Estimated by a model fitted to DFT

When Cd at a site normally held by Ga in the first coordination shell of one Mg atom in place of a host Ga atom in β-Ga2O3 is calculated with ML-HSE06 (remark: shallow levels aren't counted), the thermodynamic charge transition level (-1/-2) from the valence band is 1.51 eV.

When Au on Si's site next to interstitial Cu in 4H-SiC is calculated with estimated HSE06 (remark: shallow levels aren't counted), the location of ε(0/-1) above the valence band edge is 1.32 eV.

When a single Cd atom replacing Hf directly beside Cr at an interstitial site in HfO2 (Pca21) is calculated with ML-HSE06 (remark: shallow levels aren't counted), the transition level for 0/-1 relative to the VBM is 3.52 eV.

We ran estimated HSE06 on the first-neighbour pair formed by a single C atom replacing N and one B atom in place of a host Si atom in β-Si3N4 and found that its binding energy when E_F lies at the valence band's top is 1.6 eV.

When the Be_In-Ca_In complex in bixbyite In2O3 is calculated with surrogate HSE06 (remark: shallow levels aren't counted), the transition level for -1/-2 relative to the VBM is 1.78 eV.

We ran ML-HSE06 on Sr on Zr's site next to interstitial Na in monoclinic ZrO2 and found that its binding energy (positive if they attract) (between neutral defects) is 4.05 eV.

We ran surrogate HSE06 on a complex of a C atom occupying a N site and interstitial Fe in 2H-AlN and found that its binding energy associated with C_N(-1) + Fe_i(+1) → C_N–Fe_i(0) is 1.21 eV.

We ran estimated HSE06 on an In atom occupying a La site paired with a N atom occupying an O site in hexagonal La2O3 (P-3m1) and found that its binding energy of the complex formed via In_La(0) + N_O(+4) → In_La–N_O(+4) is 1.04 eV.